The numbers that follow are not calculations or measurements: all are machine-learned estimates of what the specified method would give. Some random noise has been added.

Modelling Ga occupying one Si site at the buried interface of Ru-covered SiGe(110) (remark: an idealized interface) with surrogate r2SCAN, one finds that the interfacial dopant segregation energy is -0.44 eV.
The interface segregation energy (lowest-energy interface site minus semiconductor bulk site) obtained with surrogate r2SCAN for a single Au interstitial at the Ge(001) face beneath a layer of FeGe (remark: an idealized interface) is about -2.7 eV.
Using surrogate r2SCAN, we find that the segregation energy (dopant energy at the best interface site minus that inside the semiconductor) for the Ta interstitial at the interface that Si(110) forms with Nb (remark: an idealized interface) is -2.21 eV.
When an empty Hf lattice site immediately neighbouring Fe at a site normally held by Hf in hafnon, HfSiO4 is treated with surrogate HSE06, the pair stabilization energy (energy saved by combining two neutral defects into a neutral complex) is about 0.7 eV.
In surrogate HSE06, the attachment energy (one extra neutral interstitial joining a neutral cluster, positive if bound) associated with silicon containing one Ta atom in an interstitial position attached to the Sn2V cluster is 2.4 eV.
System: an adsorbed Cu atom as a nearest neighbour of substitutional La on the Te site in monolayer MoTe2 (remark: all defects neutral); functional: surrogate HSE06; defect-pair binding energy: about 1.33 eV.
We consider a defect pair in zinc-blende ZnSe with substitutional Cl on the Se site next to interstitial H, for which the surrogate HSE06 binding energy (neutral pair relative to its separate neutral parts, positive if bound) is 1.8 eV.
Surrogate r2SCAN predicts the interfacial segregation energy (energy at the preferred interface site, taking the semiconductor interior as zero) for one W atom in an interstitial position at the boundary between SiGe(110) and a film of VNi2Ga (remark: an idealized interface) to be about -2.1 eV.
The surrogate r2SCAN result for the segregation energy (dopant energy at the best interface site minus that inside the semiconductor) of substitutional Mg on the Ge site at the Ge(001) face beneath a layer of AuZn (relaxed from COD 1510322) (remark: an idealized interface) is -1.8 eV.
